All results below come from a machine-learned surrogate that estimates what the named method would give; none is a calculation or measurement. Some random noise has been added.

The ML-predicted HSE06 value of the total association energy (energy released when the vacancy and all dopants come together, all species neutral) for a vacancy whose nearest neighbours include three C and one P in Ge (Fd-3m) is about 2.0 eV.
The value we adopt for the ML-predicted HSE06 complex binding energy (sum of the two neutral formation energies minus that of the neutral pair) of the 1NN complex of the Nb-on-Si substitution with P occupying one Ge site in SiGe, ordered as zinc blende (the real alloy is random) is about 1.1 eV.
Within ML-predicted HSE06, the interstitial trapping energy (energy before capture minus energy after, neutral charge states throughout) for the Au_i defect bound to a vacancy with three Bi on neighbouring lattice sites in Ge comes to about 2.0 eV.
Checked the ML-predicted HSE06 association energy (energy released on pairing, with all species neutral) for a defect pair in SiGe with the Cr interstitial next to the Au_i defect and got 1.1 eV.
Evaluating the interstitial binding energy (relative to the existing neutral cluster and a distant neutral interstitial, positive if bound) for the O interstitial attached to the dopant-decorated vacancy Mg2V in germanium with ML-predicted HSE06 gives 3.1 eV.
Property: sequential binding energy (energy with which the preformed neutral cluster holds one further neutral interstitial); system: interstitial Nb attached to the dopant-decorated vacancy S4V in germanium; ML-predicted HSE06 value: 2.1 eV.
In the case of the nearest-neighbour configuration of a vacancy and one Ni atom in an interstitial position in Si, the neutral-state binding energy from ML-predicted HSE06 is 3.0 eV.
Within the ML-predicted HSE06 approximation, the association energy (energy released on pairing, with all species neutral) for a pair of adjacent defects in SiGe (F-43m) comprising interstitial vanadium and interstitial Hf takes the value 1.0 eV.
Q: What is the ML-predicted HSE06 pair binding energy (energy of the isolated neutral defects minus that of the neutral pair) for Cr at an interstitial site and the La_Ge substitutional defect in adjacent positions in the germanium lattice? A: about 2.2 eV.
For reference, the ML-predicted HSE06 neutral-pair binding energy (positive when the pair is more stable than its separate neutral parts) for a pair of adjacent defects in silicon comprising the Fe_Si substitutional defect and Sn substituting for Si is about 0.0 eV.
For reference, the ML-predicted HSE06 overall binding energy for the vacancy-centred As2Be2V cluster in Ge (remark: all defects neutral) is 4.67 eV.
